Throughout this document, values are a machine-learned model's estimates of what the named functional would produce, not calculations or measurements. Some random noise has been added.

The ML-HSE result for the pairing energy (positive = bound) for neutral pair from neutral constituents of interstitial Ag next to interstitial Au in zinc-blende SiGe (F-43m, an ordered alloy) is 1.44 eV.
The predicted Eb for neutral pair from neutral constituents (isolated defects minus complex) for Cr on Si's site next to F on Si's site in diamond cubic Si (Fd-3m), using ML-HSE, is 2.15 eV.
For the B_i–Ta_Si pair in zinc blende SiGe (chemically ordered alloy), the binding energy (positive if they attract) (between neutral defects) expected from ML-HSE is 1.8 eV.
The ML-HSE trapping energy (energy released when the neutral cluster binds one more neutral interstitial) for an interstitial cobalt atom bound to a complex of one vacancy and one C on adjoining lattice sites in Si is 3.75 eV.
For the Pd_i defect held at a single Se2V defect in silicon-I, ML-HSE gives the interstitial detachment energy (cost of moving the added interstitial far from the cluster, all species neutral) as 2.5 eV.
The ML-HSE association energy for neutral pair from neutral constituents (positive = bound) for substitutional chlorine adjacent to substitutional niobium in Si is about 2.23 eV.
ML-HSE | Sc on Si's site next to interstitial Li in diamond cubic Si (Fd-3m) | pairing energy for neutral defects (isolated defects minus complex) | 1.8 eV
The ML-HSE prediction for the binding energy (positive if they attract) (between neutral defects) of interstitial Cr next to interstitial H in diamond-cubic Ge (Fd-3m) is 2.0 eV.
Density functional theory with ML-HSE puts the binding energy (positive if they attract) (between neutral defects) for W on Si's site next to interstitial Ni in diamond cubic Si (Fd-3m) at 3.0 eV.
